Learned estimates of DFT results for known or invented materials (not calculations).

[ML-r2SCAN+rVV10] Tl(0001) on cubic perovskite-structured KMgF3(110) (remark: this method failed a lab check): separation work = 0.3 J/m²
[ML-r2SCAN+rVV10 with HSE06 band edges] P4/nmm PaAs2(001) on Fm-3m LiH(100) (remark: this method failed a lab check): n-type Schottky barrier height = 2.9 eV
[ML-DFT (r2SCAN)] intermetallic Pd7AgAu4 (1-10) in P-1: surface formation energy = 1.3 J/m²
[ML-DFT (r2SCAN)] gadolinium manganese boride (Gd3MnB7) in P3_121, (10-10) facet: WF = 2.8 eV
[ML-r2SCAN+rVV10] Fe(100) on ZnSe(110) (remark: this method failed a lab check): ideal work of separation (W_sep) = 1.4 J/m²
[ML-r2SCAN with HSE06's shift] amorphous La50Zr50 oxynitride with 16% N (remark: a learned potential made the glass; this method failed a lab check): predicted Tauc band gap = 3.7 eV
[ML-DFT (r2SCAN)] HfTe9Pt2O24 in P1: r2SCAN high-frequency relative permittivity = 5.0
[ML-DFT (r2SCAN)] titanium vanadium nitride (TiV2N2) in Immm, Vac_N^0 center, at the N-rich extreme: defect formation enthalpy ΔHf = 3.6 eV
[ML-r2SCAN+rVV10] cesium indium sulfide (Cs6InS4) in P6_3mc, In and S on each other's sites, charge: 0: E_f (close antisite pair) = 2.1 eV
[ML-r2SCAN+rVV10] In5As3Se3 in Pmm2, at 300 K: kL (no isotope scattering) = 3 W m-1 K-1
[ML-r2SCAN+rVV10] potassium sodium thallium iodide (KNa2TlI4) in P-1: predicted electronic band gap = 3.6 eV
[ML-DFT (r2SCAN)] Be8Al2Te6Se5 in Pmn2_1: predicted electronic band gap = 2.5 eV
[ML-r2SCAN+rVV10] GdNbO4(010) on Hf3Al3C5(0001) (remark: this method failed a lab check): ideal work of separation (W_sep) = 2.0 J/m²
[ML-HSE06 + SOC] In0.0625Ga0.9375As/AlAs0.25P0.75 on Al0.1875Ga0.8125P(001) (remark: this method failed a lab check): valence band lineup (In0.0625Ga0.9375As measured from AlAs0.25P0.75) = 1.1 eV
[ML-DFT (r2SCAN)] K2B2S7 in C2/c, (100) surface, from the bulk band edges: valence band maximum below the vacuum level = 5.1 eV
[ML-r2SCAN with HSE06 band edges] TiC on Si(001) (remark: this method failed a lab check): n-type Schottky barrier height = 0.3 eV
[ML-r2SCAN+U] TiTeO4 in I4_1md: predicted electronic band gap = 1.6 eV
[ML-r2SCAN+rVV10] Zn(0001) on V-ended aluminium diboride-structured VB2(0001) (remark: this method failed a lab check): separation work = 3.6 J/m²
[ML-DFT (r2SCAN)] SmRu2CP in Cmcm: ħω_p (r²SCAN) = 3.2 eV
[ML-r2SCAN with HSE06 band edges] strontium metavanadate in C2/m, Vac_V center (remark: further charges may be stable): (+/0) level relative to the valence band maximum = 1.4 eV
[ML-DFT (r2SCAN)] intermetallic Co15Pt8Sn5 in R-3m: B0 = 183 GPa
[ML-DFT (r2SCAN)] Sc2AlSe in Cmcm: predicted electronic band gap = 0.0 eV
[ML-r2SCAN+rVV10 with HSE06 band edges] BeSe(100) deposited on LaOF(100): valence band lineup (BeSe measured from LaOF) = 2.6 eV
[ML-r2SCAN+rVV10] monolayer GaTe on Nb(110): work of separation without relaxation = 1.4 J/m²
[ML-DFT (r2SCAN)] Ni2B on top of Ga2AsP(001): interfacial energy σ = 1.3 J/m²
[ML-r2SCAN with HSE06 band edges] LaIr5 on top of c-BN(110) (remark: this method failed a lab check): n-type Schottky barrier height = 2.6 eV
[ML-DFT (r2SCAN)] elemental tin in Fd-3m, dilute Ba solute: heat of solution with respect to the pure elemental solute = 0.0 eV
[ML-r2SCAN+rVV10 and HSE06] rubidium copper trichloride in P2_12_12_1: ε(0) = 6.3
[ML-DFT (r2SCAN)] TlRh(SO4)2 in C2/m: ε(0) = 9
[ML-DFT (r2SCAN)] Rb3NiP2O5 in P-1: modulus of rigidity (G) = 11 GPa
[ML-DFT (r2SCAN)] tin aluminum fluoride (SnAlF5) in P2_1/c, (10-4) facet, from the bulk band edges: valence band maximum below the vacuum level = 7.4 eV
[ML-r2SCAN on a learned potential's paths] Pt3CTe in P2_1/c, C_i diffusion, path: the easiest: migration energy barrier = 1.3 eV